Predictions of a model fitted to DFT

compound	space group	system	theory	result
Zn3As2O8	#5	-	ML-DFT-r2SCAN	vibrational free energy at 100 K 68.4 meV per atom
BaBeAs2 (barium beryllium arsenide)	#63	-	ML-r2SCAN+rVV10	colour parameter L* 64.1
Sc2RuAl2	C2/m	-	ML-DFT-r2SCAN	absorption cross section per unit volume of a small sphere in water from 400 to 700 nm 16.2 μm²/μm³
Nb4Mo3In intermetallic	#47	-	ML-DFT-r2SCAN	stiffness matrix element C33 295 GPa
SrPtAs (strontium platinum arsenide)	#65	-	ML-DFT-r2SCAN	ε2^inter(2 eV) 11.4
Ca(H2Se)(SeH)2	#26	-	ML-r2SCAN with spin–orbit coupling	bandgap (r2SCAN, SOC included) 3.35 eV
Au3SbSe2	#139	-	ML-r2SCAN+rVV10	Poisson's ratio 0.385
Cs5H2F3	C2/m	-	ML-r2SCAN+rVV10	hole DOS effective mass 6.3 m0
Lu3Ni6Si2	Im-3m	-	ML-DFT-r2SCAN	luminous transmittance of a 10 nm thick film 20.8 %
MgNi4Ir	Cmmm	-	ML-DFT-r2SCAN	reflectivity at 633 nm 66.6 %
Li5SbS4	P2	-	ML-DFT-r2SCAN	hole effective mass along the c axis 1.10 m0
YMgGeI	#166	-	ML-r2SCAN+rVV10	ΔEf with SOC -1.05 eV/atom
Ca2AlGe2 (calcium aluminum germanide)	#12	-	ML-DFT-r2SCAN	universal anisotropy index (5G_V/GR + KV/KR − 6) 0.98
LiTiAsO4	#5	-	ML-r2SCAN+U	hole effective mass along the c axis 1.88 m0
SrAu2O4	I41/a	at 300 K	ML-DFT-r2SCAN	coherences' conductivity κC as a percentage of total lattice thermal conductivity 1.8
ScHf2PdC (scandium hafnium palladium carbide)	#123	-	ML-DFT-r2SCAN	shear-wave speed cs 2.89 km/s
Ba7H12Cl2	P-6	-	ML-DFT-r2SCAN	maximum longitudinal piezoelectric voltage coefficient 34 mV m/N
VRh2Au intermetallic	#123	-	ML-DFT-r2SCAN	P-wave velocity VP 5.22 km/s
C14H10HgN6O4	#9	-	ML-r2SCAN+rVV10	stiffness matrix element C13 14 GPa
HfCu2Si2 (hafnium copper silicide)	#139	-	ML-DFT-r2SCAN	stiffness matrix element C44 78.6 GPa
LiKZnS2 (lithium potassium zinc sulfide)	#12	-	ML-r2SCAN with spin–orbit coupling	spin-splitting parameter α of the conduction band 0.0000 eV Å
BaMn3Ga3O11	Cmcm	-	ML-DFT-r2SCAN	total magnon bandwidth W_mag 52 meV
BaMnAs2O8	#147	-	ML-r2SCAN+U	estimated Eg^dir 2.51 eV
Al12IrRh3 intermetallic	#62	-	ML-DFT-r2SCAN	frequency of the highest phonon mode 423 cm^-1
NbVIr4 intermetallic	#12	-	ML-DFT-r2SCAN	Drude plasma energy (maximum over directions) 5.34 eV
CaPt5Sn2 intermetallic	#71	-	ML-DFT-r2SCAN	average volume per atom 19.3 Å³ per atom
C3H9F6Br3O2Ti2	#17	-	ML-r2SCAN+U+rVV10	crystal density 2.61 g/cm^3
CoZrN2 (cobalt zirconium nitride)	#156	-	ML-DFT-r2SCAN	net magnetization 0.000 μB/atom
MgAl2Zn2Co intermetallic	#66	-	ML-DFT-r2SCAN	atomization energy per atom 2.86 eV/atom
La5BiSi2O13	#11	-	ML-DFT-r2SCAN	elastic modulus 122 GPa
La3Y3ZnIr2	P-4m2	-	ML-DFT-r2SCAN	Fermi velocity vF (rms) 2.39 ×10⁵ m/s
K8Na3H2Br11	#4	-	ML-DFT-HSE06	estimated smallest direct gap including spin–orbit coupling (SOC) 5.19 eV